Surrogate-model predictions

| Compound | Space group | Case | Method | Remark | Result |
|---|---|---|---|---|---|
| o-HfO2 | Pca21 | complex of the C-on-Hf substitution and the Nb_Hf substitutional defect at nearest-neighbour separation | ML-HSE06 | shallow levels aren't counted | thermodynamic -5/-6 level above the valence band 5.95 eV |
| NiSi2 | - | Sn(Ni) diffusing via V(Ni), fluorite-type | surrogate r2SCAN | - | activation energy for migration 3.14 eV |
| β-Ga2O3 | - | nitrogen in place of one oxygen atom beside a potassium atom occupying a gallium site | estimated HSE06 | shallow levels aren't counted | thermodynamic 0/-1 level above the valence band 2.42 eV |
| HfZrO4 | Pc | Ba in place of one Zr atom paired with a Si atom occupying an O site, an ordered alloy | ML-HSE06 | shallow levels aren't counted | -2/-4 level relative to the VBM 4.1 eV |
| crystalline InGaZnO4, with Ga and Zn ordered in rows | - | Mg on In's site next to interstitial F | surrogate HSE06 | shallow levels aren't counted | energy of the -1/-2 transition above the valence band top 1.57 eV |
| bulk 2H-WSe2 | - | one Ta atom in place of a host W atom and the Zr-on-W substitution side by side | ML-HSE06 | shallow levels aren't counted | 0/-1 level, VBM-referenced 0.19 eV |
| theta-Al2O3 | - | Ba on Al's site next to S on O's site | ML-predicted HSE06 | shallow levels aren't counted | energy of the +4/+3 transition above the valence band top 0.48 eV |
| rutile GeO2 | - | Sb atom at an interstitial site with charge +3 | ML-r2SCAN | - | hopping barrier for long-range diffusion 1.93 eV |